Estimates, from a fitted model

Columns: ML-estimated band gap energy [eV]; ML-estimated bulk modulus [GPa]; ML-estimated hardness [gigapascals]; ML-estimated heat conductivity [W/(cm K)]
W4S2O15: 3.4 41 4.62 0.032
K3Bi2Br9: 2.6 14 0.457 0.0033
Zn6As7: 0.9 69 3.65 0.018
MgAg2Ge2S6: 2.6 45 2.63 0.0061
Si0.02Mn0.98S: 3.1 61 2.03 0.041
CsDy2Br5: 1.2 19 1.06 0.0051
Li2SiPbS4: 2.6 46 1.93 0.013
Al1.4In0.6Se3: 2.7 37 3.13 0.010
SrHgGeS4: 3.0 41 1.99 0.0076
Sr2ScReO6 [P21/c]: 0.8 170 10.4 0.036
AlAs0.65Sb0.35: 1.7 68 5.0 0.25
NaGaGe0.02Si1.98O6: 6.9 120 11.9 0.059
KScTe2: 1.7 32 1.42 0.019
Eu3Ga2As4: 0.58 52 4.00 0.021
Cd0.1Ca0.9O: 5.7 120 5.6 0.063
NaAuZnS3 [Cmcm]: 1.8 34 1.51 0.011
Sr0.7Ca0.3Se: 3.8 48 1.90 0.049
PdSe3I: 1.3 20 1.29 0.016
Cu0.258Ag0.387Ga0.615Ge0.38S2: 2.5 55 3.92 0.009
Sr2NdCu2SbO8: 1.8 120 6.9 0.025
Ba2ScTbTe5: 1.0 37 1.95 0.0063
CsYGeS4: 3.3 25 2.25 0.011
Tb0.9Sc0.1I3: 3.0 16 0.88 0.0064
In0.63TeZn0.37: 1.1 30 1.40 0.011